Values estimated by a neural network for real and hypothetical materials

Compound & Symmetry & Theory & Drude plasma energy ħΩ_p [eV] \\
\hline
V₁₂As₉Ru₈C₅ & P4/nmm & ML-r2SCAN meta-GGA & 2.30 \\